Values estimated by a neural network for possibly hypothetical materials (not calculations)

crystal, symmetry, system, method, remark, result
Cd3BeTe4, P1, Cd_Te defect, ML-DD-RSH-CAM, further charges may be stable, (0/+1) donor level above the valence band 1.25 eV
CaAl12O19, P63mc, -, ML-DFT (r2SCAN), -, static relative permittivity 14.6
largely disordered Mg on amorphous Al2O3 with 7 O/nm² between them, -, -, ML-DFT (r2SCAN), a learned potential made the glass; this method failed a lab check, gate electrode EWF 3.08 eV
TaVMo2O11, P42mc, -, ML-DFT (r2SCAN), -, formation energy -2.35 eV/atom
Na6Hf2O7, P-1, -, ML-DFT (r2SCAN), -, CBM effective mass 0.49 m₀
Pt3Pb on InGaP2(110), -, -, ML-DFT (r2SCAN), -, interfacial energy -0.60 J/m2
Sc2Ge2O7, C2/m, Ge_i defect, ML-r2SCAN with HSE06 band edges, further charges may be stable, (0/+1) donor level above the valence band 3.96 eV
"Tl3Nb/amorphous Al2O3 stack, with 7 O/nm² at the interface", -, -, ML-DFT (r2SCAN), a learned potential made the glass; this method failed a lab check, gate electrode EWF 4.89 eV